{"compound": "Ca-Ni-Pt compound Ca₂Ni₉Pt₁₃", "space_group": "Cm", "method": "ML-HSE06 hybrid DFT", "predicted VBM–CBM gap [eV]": 0.00}
{"compound": "LiLaS₂O₈", "space_group": "P4/ncc", "method": "ML-r2SCAN meta-GGA", "high-frequency dielectric constant ε∞": 2.79}
{"compound": "In0.125Al0.1875Ga0.6875N/In0.0625Al0.9375N on GaN(0001)", "method": "ML-HSE06 + spin-orbit coupling", "remark": "this method failed a lab check", "conduction band offset (In₀.₀₆₂₅Al₀.₉₃₇₅N relative to In₀.₁₂₅Al₀.₁₈₇₅Ga₀.₆₈₇₅N) [eV]": 1.16}
{"compound": "barium yttrium fluoride BaYF₅", "space_group": "P6₃/mmc", "method": "ML-r²SCAN+U", "ΔEf [eV/atom]": -3.92}
{"compound": "Gd2HgS4", "space_group": "Fd-3m", "method": "ML-r²SCAN and r²SCAN+rVV10", "ε(0)": 18.6}
{"compound": "scandium chromium fluoride ScCrF₅", "space_group": "C2/c", "method": "ML-r²SCAN+U", "effective mass of a hole (m*h) [m_e]": 11.2}
{"compound": "PdTe₂O₅", "space_group": "C2/c", "system": "(100) slab", "method": "an ML model of the study of adsorption in HSE06+D4 (starting from r²SCAN+rVV10's structures)", "hydrogen adsorption energy E_ads at the HSE06-D4 level [eV]": 0.23}
{"compound": "monoclinic MoO₂ (101̄) contact on rhombohedral NiTiO₃ (0001)", "method": "ML-r²SCAN+rVV10 with HSE06 band edges", "remark": "this method failed a lab check", "Schottky barrier to the conduction band [eV]": 2.74}